{"formula": "amorphous InAsTe (atomic ratio In:As:Te = 60:5:35)", "xc": "ML-r²SCAN+rVV10", "remark": "a learned potential made the glass", "dens. [g cm⁻³]": 6.16}
{"formula": "amorphous Ta–Si–O–N (22.7 at.% Ta, 12.2 at.% Si, 32.5 at.% O and 32.5 at.% N)", "xc": "ML-r²SCAN+rVV10", "remark": "a learned potential made the glass", "dens. [g cm⁻³]": 7.14}
{"formula": "TiNiNbB glass (atomic ratio Ti:Ni:Nb:B = 35:35:4:26)", "xc": "ML-r²SCAN", "remark": "a learned potential made the glass", "dens. [g cm⁻³]": 6.32}
{"formula": "amorphous Sb63Al12Te25", "xc": "ML-r²SCAN+rVV10", "remark": "a learned potential made the glass", "dens. [g cm⁻³]": 5.76}
{"formula": "amorphous Si65B25Zn10 oxide", "xc": "ML-r²SCAN+rVV10", "remark": "a learned potential made the glass", "dens. [g cm⁻³]": 2.33}
{"formula": "NiMo glass (atomic ratio Ni:Mo = 68:32)", "xc": "ML-r²SCAN", "remark": "a learned potential made the glass", "dens. [g cm⁻³]": 9.60}
{"formula": "amorphous Ga66Si34 oxide", "xc": "ML-r²SCAN+rVV10", "remark": "a learned potential made the glass", "dens. [g cm⁻³]": 3.97}
{"formula": "amorphous Al70Lu22Si8 oxide", "xc": "ML-r²SCAN+rVV10", "remark": "a learned potential made the glass", "dens. [g cm⁻³]": 4.64}
{"formula": "amorphous Ca–Zr–O (37 at.% Ca, 8.7 at.% Zr and 54.3 at.% O)", "xc": "ML-r²SCAN+rVV10", "remark": "a learned potential made the glass", "dens. [g cm⁻³]": 3.42}
{"formula": "amorphous Hf–Al–Ti–O (14.3 at.% Hf, 14.3 at.% Al, 7.1 at.% Ti and 64.3 at.% O)", "xc": "ML-r²SCAN+rVV10", "remark": "a learned potential made the glass", "dens. [g cm⁻³]": 6.27}
{"formula": "amorphous Ti–Hf–O (23 at.% Ti, 10.3 at.% Hf and 66.7 at.% O)", "xc": "ML-r²SCAN+rVV10", "remark": "a learned potential made the glass", "dens. [g cm⁻³]": 5.78}
{"formula": "MoNbTa glass (atomic ratio Mo:Nb:Ta = 62:30:8)", "xc": "ML-r²SCAN", "remark": "a learned potential made the glass", "dens. [g cm⁻³]": 9.94}